ML-r2SCAN+rVV10 and r2SCAN predicts that SrLaAgSeS2 in Cmcm has a polaron binding energy for holes of 68 meV.

ML-DFT-r2SCAN gives Ba3 O4 in I4/mmm, no. 139 a polaron binding energy for holes of 251 meV.

ML-DFT-r2SCAN gives Bi2 Co1 Cu1 O6 in Cm, no. 8 a polaron binding energy for holes of 67 meV.

ML-DFT-r2SCAN gives C1 Li3 N2 in P2₁/c, no. 14 a polaron binding energy for holes of 288 meV.

ML-r2SCAN+rVV10 and r2SCAN predicts that Au3 P2 S12 Y3 in Pmn2₁, no. 31 has a polaron binding energy for holes of 46 meV.

ML-DFT-r2SCAN predicts that Ho2 O7 Rh1 Sb1 in Imma, no. 74 has a polaron binding energy for holes of 159 meV.

ML-DFT-r2SCAN predicts that Br5 I1 Lu2 in F222, no. 22 has a polaron binding energy for holes of 94 meV.

ML-DFT-r2SCAN gives Lu1 O3 Sc1 in R3̄, no. 148 a polaron binding energy for holes of 324 meV.

ML-r2SCAN+rVV10 and r2SCAN predicts that NaYSe2 in R-3m has a polaron binding energy for holes of 60 meV.

ML-r2SCAN+rVV10 and r2SCAN gives Sr1 Te4 Tl1 Y1 in P2/m, no. 10 a polaron binding energy for holes of 19.1 meV.

ML-DFT-r2SCAN gives Ga8 Nb1 O32 Ta7 in C2/m, no. 12 a polaron binding energy for holes of 343 meV.

ML-DFT-r2SCAN predicts that As1 Ca1 P1 in C2, no. 5 has a polaron binding energy for holes of 13.2 meV.

ML-DFT-r2SCAN predicts that B2 Bi1 O6 Sc1 in C2, no. 5 has a polaron binding energy for holes of 306 meV.

ML-r2SCAN+rVV10 and r2SCAN gives β-tungsten(VI) chloride a polaron binding energy for holes of 82 meV.

ML-DFT-r2SCAN predicts that Al3 Bi3 Ge2 Mg6 S9 Se8 in C2, no. 5 has a polaron binding energy for holes of 72 meV.

ML-r2SCAN+rVV10 and r2SCAN predicts that Ga1 In1 P2 S8 in P222, no. 16 has a polaron binding energy for holes of 63 meV.